ML estimates for real and hypothetical materials

Formula & Space group & Theory & ε2 at 1 eV excluding the intraband (Drude) term \\
\hline
MgHfRuIr & F-43m & ML-r2SCAN & 16 \\
Ba3CoIr3W6Zr2 & I-4m2 & ML-r2SCAN & 27 \\
C5In6NP3Zr15 & Pm & ML-r2SCAN & 28 \\
Cu2NTi6 & C2/m & ML-r2SCAN & 36 \\